A fitted model's guesses

K2SrNb6F18 (space group #148)
functional: ML-r2SCAN meta-GGA
predicted band gap: 1.69 eV

(103)-oriented MgMnTe2 surface (space group #122)
functional: ML-r2SCAN meta-GGA
IP: 5.63 eV

ordered In0.5Al0.5Sb (space group #115), indium-site magnesium
functional: ML-r²SCAN+rVV10 with HSE06 band edges
remark: further charges may be stable
acceptor ionization energy (0/-): 0.02 eV

W(110) bonded to Hf-terminated SrHfO3(101) (orthorhombic perovskite structure)
functional: ML-r²SCAN+rVV10 with HSE06 band edges
Schottky barrier Φn: 2.19 eV